Estimates for ideal, clean interfaces

ML-predicted r2SCAN+rVV10 run on cubic InP (110) on a cubic Y3Al5O12 (110) substrate finished: separation work = 1.2 J/m^2
ML-predicted r2SCAN+rVV10 run on trigonal Ti2O (01-11) on a cubic ZnAl2O4 (100) substrate (remark: this method failed a lab check: work of separation) finished: separation work = 3.22 J/m^2
ML-predicted r2SCAN+rVV10 run on hcp Tl (0001) on a tetragonal Y2BiO2 (001) substrate finished: separation work = 1.72 J/m^2
ML-predicted r2SCAN+rVV10 run on rhombohedral Ti5Al2C3 (0001) on a tetragonal SnO2 (110) substrate (remark: this method failed a lab check: work of separation) finished: separation work = 4.33 J/m^2
ML-predicted r2SCAN+rVV10 run on hexagonal ZrB2 (0001) on a palmierite-type Ba3P2O8 (0001) substrate (remark: this method failed a lab check: work of separation) finished: separation work = 0.5 J/m^2
ML-predicted r2SCAN+rVV10 run on trigonal CaMg2Bi2 (0001) on a tetragonal Rb2HgO2 (101) substrate finished: separation work = 0.68 J/m^2
ML-predicted r2SCAN+rVV10 run on fcc Cu (111) on an orthorhombic Pd3S (001) substrate finished: separation work = 2.49 J/m^2
ML-predicted r2SCAN+rVV10 run on Ti(0001) on Nb2O5(100) (B-type pentoxide structure) (remark: this method failed a lab check: a work of adhesion's change between two substrates) finished: ideal work of separation (W_sep) = 4.3 J/m^2
ML-predicted r2SCAN+rVV10 run on CaFe2O4-type SrIn2O4 (001) on a tetragonal Bi2O2Se (101) substrate finished: separation work = 0.76 J/m^2
ML-predicted r2SCAN+rVV10 run on Amm2 KNbO3(100) on R-3m CuInO2(11-20) finished: separation work = 0.56 J/m^2
ML-predicted r2SCAN+rVV10 run on cuprite Cu2O (110) on a monoclinic Cu2SiS3 (010) substrate finished: separation work = 1.13 J/m^2
ML-predicted r2SCAN+rVV10 run on Ca(111) on TaN(110) (rock salt structure) (remark: this method has passed no lab check, and failed one on pairs that react) finished: ideal work of separation (W_sep) = 3.06 J/m^2
ML-predicted r2SCAN+rVV10 run on I41/amd MoB(001) on R-3m Ba2PCl(10-14) (remark: this method failed a lab check: work of separation) finished: separation work = 1.46 J/m^2
ML-predicted r2SCAN+rVV10 run on orthorhombic FeB (210) on a cubic Ir (100) substrate finished: separation work = 4.9 J/m^2
ML-predicted r2SCAN+rVV10 run on Si3N4 (0001) (β-silicon nitride structure) covered by CuPd (110) (remark: this method failed its lab check) finished: ideal work of separation (W_sep) = 1.94 J/m^2
ML-predicted r2SCAN+rVV10 run on tetragonal Co2B (211) on a β-Ta2N (10-10) substrate finished: separation work = 4.23 J/m^2
ML-predicted r2SCAN+rVV10 run on Pm-3n Nb3Pt(110) on R-3m KDyS2(10-14) (remark: this method failed a lab check: work of separation) finished: separation work = 1.78 J/m^2
ML-predicted r2SCAN+rVV10 run on hexagonal Co (10-10) on a fcc Cu (111) substrate finished: separation work = 3.66 J/m^2
ML-predicted r2SCAN+rVV10 run on Pbam Ru5Si3(100) on Pnma Ca2Sn(001) (remark: this method failed a lab check: work of separation) finished: separation work = 2.55 J/m^2
ML-predicted r2SCAN+rVV10 run on CrB-type TaB (001) on an orthorhombic FeAl3Si2 (110) substrate finished: separation work = 4.05 J/m^2
ML-predicted r2SCAN+rVV10 run on hexagonal NbSi2 (0001) on an orthorhombic Sb2Se3 (100) substrate (remark: this method failed a lab check: work of separation) finished: separation work = 1.14 J/m^2
ML-predicted r2SCAN+rVV10 run on cubic AlAs (110) on a rhombohedral RbSmSe2 (10-11) substrate finished: separation work = 0.33 J/m^2
ML-predicted r2SCAN+rVV10 run on trigonal Ni2In3 (10-10) on a cubic Ge (110) substrate (remark: this method failed a lab check: work of separation) finished: separation work = 2.06 J/m^2
ML-predicted r2SCAN+rVV10 run on hexagonal Hf (10-10) on a CsCl-type LiTl (110) substrate finished: separation work = 2.13 J/m^2
ML-predicted r2SCAN+rVV10 run on Pbcn BiVO4(010) on Pnma NaMgF3(001) finished: separation work = 0.74 J/m^2
ML-predicted r2SCAN+rVV10 run on α-MoB (001) on a tetragonal Ba2Nb5O9 (001) substrate finished: separation work = 1.47 J/m^2
ML-predicted r2SCAN+rVV10 run on B2 TbMg (110) on an orthorhombic Y3Ge5 (001) substrate finished: separation work = 2.03 J/m^2
ML-predicted r2SCAN+rVV10 run on A15 Nb3Te (110) on an α-V3S (110) substrate finished: separation work = 4.14 J/m^2
ML-predicted r2SCAN+rVV10 run on Fm-3m Ag(110) on I41/amd TaBO4(100) (remark: this method failed a lab check: work of separation) finished: separation work = 0.79 J/m^2
ML-predicted r2SCAN+rVV10 run on P63/mmc Co(0001) on Pm-3n Nb3Ge(111) finished: separation work = 3.64 J/m^2
ML-predicted r2SCAN+rVV10 run on cubic ZnS (110) on a cubic Na2S (110) substrate finished: separation work = 0.62 J/m^2
ML-predicted r2SCAN+rVV10 run on Au(001) on Sr2TiO4(001) (K2NiF4 structure) (remark: this method failed a lab check: a work of adhesion's change between two substrates) finished: ideal work of separation (W_sep) = 0.87 J/m^2